Estimates from a network trained on simulations for known or invented materials (not calculations).

ML-GGA-PBEsol run on Ga9Lu3Zn2 (P-62m) finished: bulk modulus = 84 GPa
ML-GGA-PBEsol run on AuSi2V (P2_1/m) finished: bulk modulus = 157 GPa